Machine-learning estimates, not calculations

ML-predicted HSE06 run on monoclinic Ga2O3, substitutional Ca on the Ga site neighboring an interstitial Cu atom (Ca(Ga)–Cu(i)) finished: binding energy for EF at midgap (isolated defects minus complex) = 0.84 eV
estimated HSE06 run on AlAs, substitutional Hf on the Al site neighboring substitutional Te on the As site (Hf(Al)–Te(As)) finished: binding energy for neutral defects (isolated defects minus complex) = 0.36 eV
estimated r2SCAN run on 3C-SiC, Mg diffusing interstitially, q=+2 finished: migration barrier = 2.53 eV
ML-estimated HSE06 run on alpha-quartz SiO2 (space group P3221), Fe on Si's site next to Sn on Si's site finished: binding energy for Fe(Si)• + Sn(Si)× ⇌ (Fe(Si)–Sn(Si))• (isolated defects minus complex) = 0.17 eV
ML-HSE06 run on hexagonal La2O3, substitutional Mg on the La site neighboring an interstitial Ni atom (Mg(La)–Ni(i)) (remark: shallow levels aren't counted) finished: ε(0/-1) − Ev = 3.13 eV
surrogate HSE06 run on GaAs, As on the Ga site neighboring an interstitial Be atom (As(Ga)–Be(i)) finished: binding energy for EF at the VBM (isolated defects minus complex) = -0.52 eV
estimated HSE06 run on Si, Ag substitutional neighboring an Au substitutional (Ag(Si)–Au(Si)) finished: binding energy for Ag(Si)× + Au(Si)′ ⇌ (Ag(Si)–Au(Si))′ (isolated defects minus complex) = 1.71 eV
estimated HSE06 run on rhombohedral perovskite LaAlO3, substitutional C on the Al site neighboring substitutional Ca on the Al site (C(Al)–Ca(Al)) finished: binding energy for C(Al)•• + Ca(Al)× ⇌ (C(Al)–Ca(Al))•• (isolated defects minus complex) = 0.78 eV
ML-r2SCAN run on GaP, Ta diffusing interstitially, q=+5 finished: migration barrier = 2.51 eV
estimated HSE06 run on bixbyite Y2O3, As–vacancy pair moving on the O sublattice, q=-1 finished: migration barrier = 3.07 eV
ML-HSE06 run on alpha-Al2O3 (space group R-3c, #167), substitutional B on the Al site neighboring substitutional Zn on the Al site (B(Al)–Zn(Al)) finished: binding energy for neutral defects (isolated defects minus complex) = 0.65 eV
ML-estimated HSE06 run on GaN, substitutional Fe on the Ga site neighboring substitutional Sr on the Ga site (Fe(Ga)–Sr(Ga)) (remark: shallow levels aren't counted) finished: ε(+1/0) − Ev = 0.23 eV
estimated HSE06 run on molybdenite (MoS2) (space group P6_3/mmc, #194), substitutional Hf on the Mo site neighboring an interstitial Cl atom (Hf(Mo)–Cl(i)) (remark: shallow levels aren't counted) finished: ε(0/-1) − Ev = 0.21 eV
ML-HSE06 run on InP, interstitial Fe atom neighboring an interstitial N atom (Fe(i)–N(i)) (remark: shallow levels aren't counted) finished: ε(+1/0) − Ev = 0.94 eV
ML-estimated HSE06 run on baddeleyite-type HfO2, interstitial N atom neighboring an interstitial N atom (N(i)–N(i)) (remark: shallow levels aren't counted) finished: Ec − ε(0/-2) = 2.51 eV
estimated r2SCAN run on tetragonal ZrO2, W diffusing interstitially, q=+2 finished: migration barrier = 2.13 eV
surrogate HSE06 run on bixbyite In2O3 (space group Ia-3, #206), substitutional Cl on the O site neighboring substitutional Fe on the In site (Cl(O)–Fe(In)) finished: binding energy for neutral defects (isolated defects minus complex) = 1.02 eV
surrogate HSE06 run on hexagonal BN, substitutional Lu on the B site neighboring substitutional Nb on the B site (Lu(B)–Nb(B)) (remark: shallow levels aren't counted) finished: ε(+1/0) − Ev = 2.87 eV
estimated HSE06 run on wurtzite BeO (space group P63mc), Ga on Be's site next to interstitial F finished: binding energy for Ga(Be)′′′ + F(i)′ ⇌ (Ga(Be)–F(i))′′′′ (isolated defects minus complex) = -0.37 eV
estimated HSE06 run on rutile SnO2 (space group P4_2/mnm, #136), substitutional Ga on the O site neighboring substitutional P on the Sn site (Ga(O)–P(Sn)) finished: binding energy for Ga(O)••• + P(Sn)• ⇌ (Ga(O)–P(Sn))•••• (isolated defects minus complex) = 0.46 eV
ML-HSE06 run on ZnO, substitutional Ga on the Zn site neighboring substitutional Re on the Zn site (Ga(Zn)–Re(Zn)) finished: binding energy for Ga(Zn)• + Re(Zn)••• ⇌ (Ga(Zn)–Re(Zn))•••• (isolated defects minus complex) = -1.35 eV
surrogate HSE06 run on 2H-WSe2 (space group P63/mmc), Ca on W's site next to a vacancy of W finished: binding energy for Ca(W)′ + V(W)′ ⇌ (Ca(W)–V(W))′′ (isolated defects minus complex) = 1.77 eV
ML-HSE06 run on 2H-WS2 (space group P6_3/mmc, #194), substitutional N on the S site neighboring substitutional P on the W site (N(S)–P(W)) finished: binding energy for N(S)× + P(W)× ⇌ (N(S)–P(W))× (isolated defects minus complex) = 0.26 eV
ML-predicted HSE06 run on hafnon (HfSiO4), substitutional Be on the Si site neighboring an interstitial Mn atom (Be(Si)–Mn(i)) finished: binding energy for Be(Si)′′ + Mn(i)•• ⇌ (Be(Si)–Mn(i))× (isolated defects minus complex) = 3.05 eV
ML-predicted HSE06 run on cubic diamond (C), Co substitutional neighboring an interstitial O atom (Co(C)–O(i)) finished: binding energy for Co(C)′ + O(i)× ⇌ (Co(C)–O(i))′ (isolated defects minus complex) = 2.25 eV
estimated HSE06 run on tetragonal SrTiO3 (space group I4/mcm, #140), substitutional B on the Sr site neighboring substitutional La on the Sr site (B(Sr)–La(Sr)) finished: binding energy for EF at the CBM (isolated defects minus complex) = 0.01 eV
ML-predicted HSE06 run on cubic Sc2O3, substitutional Sn on the Sc site neighboring an interstitial N atom (Sn(Sc)–N(i)) finished: binding energy for EF at the CBM (isolated defects minus complex) = -0.1 eV
estimated HSE06 run on InGaZnO4 (space group P2/m, #10), substitutional Ba on the Zn site neighboring substitutional Si on the Zn site (Ba(Zn)–Si(Zn)), long-range-ordered alloy finished: binding energy for Ba(Zn)× + Si(Zn)•• ⇌ (Ba(Zn)–Si(Zn))•• (isolated defects minus complex) = 0.29 eV
ML-r2SCAN run on rutile TiO2, H diffusing interstitially, q=-1 finished: migration barrier = 0.72 eV
ML-HSE06 run on Si2N2O (space group Cmc2_1, #36), substitutional F on the O site neighboring substitutional Zr on the Si site (F(O)–Zr(Si)) (remark: shallow levels aren't counted) finished: Ec − ε(-1/-3) = 0.41 eV
surrogate r2SCAN run on rutile GeO2, Br diffusing interstitially, q=+1 finished: migration barrier = 0.69 eV
ML-predicted HSE06 run on MgO, substitutional Nb on the Mg site neighboring substitutional Zn on the Mg site (Nb(Mg)–Zn(Mg)) (remark: shallow levels aren't counted) finished: ε(+1/0) − Ev = 5.33 eV